A fitted model's guesses for known or invented materials (not simulated directly):

* SrMgSbF in R-3m: ML-HSE06 with spin-orbit coupling where it matters, averaged at 300 K, over all directions average hole effective mass (HSE06) 0.53 m_e
* TaCu₃ in Imm2: ML-DFT-r2SCAN shear modulus G 64 GPa
* Mn₂Ga₂IBrO₁₂ in P3̄1c: ML-DFT-r2SCAN m_e* 1.16 m_e
* amorphous SiO₂ with a Ba₃Rh overlayer: ML-DFT-r2SCAN (remark: a learned potential made the glass; this method failed a lab check) metal gate effective work function 2.79 eV
* γ-Ca₂GeO₄, oxygen interstitial (Oᵢ): ML-r²SCAN with HSE06 band edges (remark: further charges may be stable) (0/+) charge transition level above the VBM 1.20 eV
* Er₄Pd₃Cu in Im3̄m: ML-DFT-r2SCAN (remark: 4f levels left out) predicted energy gap 0.00 eV
* In₀.₁₂₅Ga₀.₈₇₅As₀.₅₆₂₅P₀.₄₃₇₅/AlP grown on In₀.₁₈₇₅Ga₀.₈₁₂₅P(001): ML-HSE06 with spin–orbit coupling (remark: this method failed a lab check) hole barrier from In₀.₁₂₅Ga₀.₈₇₅As₀.₅₆₂₅P₀.₄₃₇₅ into AlP 0.99 eV
* BeAl₂SiN₄ in I4̄: ML-DFT-r2SCAN electronic contribution to the dielectric constant 4.29